Machine-learning estimates, not calculations

α-Ge, Cr interstitial next to interstitial Li; surrogate HSE06; binding energy (attraction positive) for Cr_i(+1) + Li_i(+1) → Cr_i–Li_i(+2): 0.02 eV
zinc-blende GaP, Mn on Ga's site next to N on P's site; ML-estimated HSE06; charge-conserving binding energy for Mn_Ga(-1) + N_P(0) → Mn_Ga–N_P(-1): 0.37 eV
wurtzite ZnO, Mg on Zn's site next to Mg on Zn's site; ML-predicted HSE06; binding energy for Mg_Zn(0) + Mg_Zn(0) → Mg_Zn–Mg_Zn(0): -0.01 eV
bulk hexagonal BN, nearest-neighbour pair of Be on the B sublattice and the W_B substitutional defect; surrogate HSE06; stabilization energy of the pair in Be_B(-1) + W_B(0) → Be_B–W_B(-1): 0.43 eV
rhombohedral LaAlO3 [R-3c], Ge_Al-Fe_i pair; estimated HSE06; neutral-state association energy: 0.29 eV
crystalline InGaZnO4, with Ga and Zn ordered in rows, Sc on Zn's site next to W on Ga's site; surrogate HSE06; pair binding energy (Sc_Zn(+1) + W_Ga(+3) → Sc_Zn–W_Ga(+4)): -0.75 eV
β-Si3N4, Cd_Si substitutional defect with one O atom in an interstitial position as its nearest neighbour; ML-HSE06; binding energy associated with Cd_Si(-1) + O_i(0) → Cd_Si–O_i(-1): 0.73 eV
CuAu-I ordered InGaAs2 [P-4m2], Ca on In's site next to Ti on In's site, an ordered alloy; surrogate HSE06; binding energy with the Fermi level at the valence band's top: 0.31 eV
beta-Ga2O3 [C2/m], nearest-neighbor pair of Si in place of one Ga atom and K on the Ga site; surrogate HSE06; stabilization energy of the pair in K_Ga(-2) + Si_Ga(+1) → K_Ga–Si_Ga(-1): 1.03 eV
wurtzite GaN [P63mc], Y at a Ga site next to a vacancy on the N site; surrogate HSE06; binding energy at E_F = the valence band's top: 0.42 eV
C [Fd-3m], Li_i interstitial beside interstitial H; estimated HSE06; equilibrium binding energy at the conduction band's bottom: 2.13 eV
m-ZrO2, Mg replacing Zr neighboring a vanadium interstitial defect; ML-HSE06; association energy (neutral pair from neutral constituents, > 0 is attractive): 6.18 eV
monoclinic HfO2, nearest-neighbour pair of Si occupying one O site and an extra O atom between lattice sites; ML-HSE06; pair binding energy (Si_O(+6) + O_i(0) → Si_O–O_i(+6)): 2.12 eV
corundum (Al2O3), N at an O site paired with Sb substituting for Al; ML-estimated HSE06; binding energy when E_F lies at the conduction band's bottom: -0.6 eV
2H-WS2 [P63/mmc], Cl_S-Na_W complex; surrogate HSE06; binding energy of the complex formed via Cl_S(+1) + Na_W(-1) → Cl_S–Na_W(0): 1.58 eV
bulk 2H-MoS2, nearest-neighbor pair of a Fe atom at an interstitial site and interstitial Fe; ML-HSE06; binding energy of the pair in charge state +2: -0.02 eV
hafnon, HfSiO4, Al on Si's site next to Lu on Hf's site; estimated HSE06; pair binding energy at total charge +1: 0.4 eV
zinc-blende SiGe [F-43m], nearest-neighbor pair of a F interstitial and a La_Si substitution, an ordered alloy; surrogate HSE06; fixed-charge binding energy (q = +2): 0.57 eV
4H-SiC [P63mc], vacancy of Si next to interstitial Cl; surrogate HSE06; energy released by the reaction v_Si(-2) + Cl_i(+1) → v_Si–Cl_i(-1): 4.48 eV
silicon, Ga_Si substitutional defect directly beside interstitial N; ML-predicted HSE06; binding energy (positive if they attract) (Ga_Si(-1) + N_i(+1) → Ga_Si–N_i(0)): 0.93 eV
cubic Sc2O3 [Ia-3], complex of interstitial Cr and interstitial Cu; ML-estimated HSE06; pair binding energy at total charge -1: 0.88 eV
α-quartz SiO2, Na interstitial adjacent to the F-on-O substitution; estimated HSE06; binding energy (Fermi level at mid-gap): -0.87 eV
zinc-blende GaAs [F-43m], Mo in place of one Ga atom next to a Zr atom occupying a Ga site; surrogate HSE06; binding energy of the 0 complex: 0.45 eV
rock-salt MgO, Ti on Mg's site next to interstitial Cu; ML-estimated HSE06; defect-pair binding energy for Ti_Mg(0) + Cu_i(-1) → Ti_Mg–Cu_i(-1): 0.73 eV
w-AlN, substitutional Zn on the Al site paired with As at a site normally held by N at nearest-neighbour distance; surrogate HSE06; energy gain upon As_N(+1) + Zn_Al(-1) → As_N–Zn_Al(0): 1.29 eV
bixbyite Y2O3, Ga_O-Zr_Y complex; ML-HSE06; binding energy (attraction positive) for Ga_O(-1) + Zr_Y(0) → Ga_O–Zr_Y(-1): 0.91 eV
zinc-blende InP [F-43m], nearest-neighbour pair of the Ti_In substitutional defect and Cd on the In sublattice; ML-estimated HSE06; binding energy (Fermi level at the conduction band's bottom): 0.04 eV
zinc-blende CdTe, Br_Te-W_Cd complex; ML-estimated HSE06; binding energy of the neutral pair: 0.39 eV
rutile SnO2, first-neighbour pair formed by one La atom in place of a host Sn atom and interstitial Li; ML-estimated HSE06; binding energy (positive if they attract) (Fermi level at the valence band's top): 0.03 eV
zinc-blende ZnSe, nearest-neighbour configuration of the Se monovacancy and a single F atom replacing Se; ML-HSE06; binding energy (Fermi level at the valence band's top): -0.29 eV
wurtzite BeO, vacant Be site as a nearest neighbour of an interstitial Ni atom; surrogate HSE06; complex binding energy with E_F at mid-gap: 2.93 eV
cuprite Cu2O, Cl at an O site paired with a Fe atom occupying a Cu site; ML-HSE06; complex binding energy, Cl_O(-1) + Fe_Cu(0) → Cl_O–Fe_Cu(-1): 0.37 eV